At the ML-r2SCAN meta-GGA level, CaCoSn3 (I4mm) shows a light transmittance τ_v of a 10 nm layer of 21 %.
According to ML-r²SCAN+rVV10, La4S2SbSn (P2/m) has a light transmittance τ_v of a 10 nm layer of 46 %.
At the ML-r2SCAN meta-GGA level, Mo3Ta2Ti3 (Pmmm) shows a light transmittance τ_v of a 10 nm layer of 21 %.
At the ML-r2SCAN meta-GGA level, CIn2W2 (P6_3/mmc) shows a light transmittance τ_v of a 10 nm layer of 22 %.
At the ML-r2SCAN meta-GGA level, Au3CaZn2 (Cmcm) shows a light transmittance τ_v of a 10 nm layer of 27 %.
According to ML-r2SCAN meta-GGA, SrNiSn (Imma) has a light transmittance τ_v of a 10 nm layer of 38 %.
According to ML-r2SCAN meta-GGA, Ag3Ca2Ge4In (P-4m2) has a light transmittance τ_v of a 10 nm layer of 25 %.
At the ML-r2SCAN meta-GGA level, LaSc5Ni4 (I41/amd) shows a light transmittance τ_v of a 10 nm layer of 32 %.
According to ML-r2SCAN meta-GGA, TiV4Mn5 (P4/mmm) has a light transmittance τ_v of a 10 nm layer of 25 %.
According to ML-r2SCAN meta-GGA, Ru2Th4V2Y2Zn (P-6m2) has a light transmittance τ_v of a 10 nm layer of 18 %.
At the ML-r2SCAN meta-GGA level, CuRh2Zr (Fm-3m) shows a light transmittance τ_v of a 10 nm layer of 21 %.
At the ML-r2SCAN meta-GGA level, AlCu2S3 (Imm2) shows a light transmittance τ_v of a 10 nm layer of 92 %.
According to ML-r2SCAN meta-GGA, AuCa2P3 (Pnma) has a light transmittance τ_v of a 10 nm layer of 36 %.
According to ML-r2SCAN meta-GGA, IrNbNiRh (R-3m) has a light transmittance τ_v of a 10 nm layer of 10 %.
According to ML-r2SCAN meta-GGA, ErPt6Sc (P4/mmm) has a light transmittance τ_v of a 10 nm layer of 13 %.
At the ML-r2SCAN meta-GGA level, GaNi6Al5 (Immm) shows a light transmittance τ_v of a 10 nm layer of 44 %.
According to ML-r2SCAN meta-GGA, BBa2Ga6 (C2/m) has a light transmittance τ_v of a 10 nm layer of 20 %.
According to ML-r²SCAN+rVV10, Ni2SiTe4 (Pm) has a light transmittance τ_v of a 10 nm layer of 33 %.
At the ML-r2SCAN meta-GGA level, Co2NbB (Cmcm) shows a light transmittance τ_v of a 10 nm layer of 15 %.
At the ML-r2SCAN meta-GGA level, LaMgSr2 (P4mm) shows a light transmittance τ_v of a 10 nm layer of 42 %.
At the ML-r2SCAN meta-GGA level, Al12Li2Pt7 (P-6) shows a light transmittance τ_v of a 10 nm layer of 28 %.
According to ML-r2SCAN meta-GGA, Mg2Au3Ge2 (C2/m) has a light transmittance τ_v of a 10 nm layer of 20 %.
According to ML-r2SCAN meta-GGA, As2Ca3Zr3 (C2/c) has a light transmittance τ_v of a 10 nm layer of 35 %.
According to ML-r2SCAN meta-GGA, AuMo2Si3TaZr2 (Pmmn) has a light transmittance τ_v of a 10 nm layer of 21 %.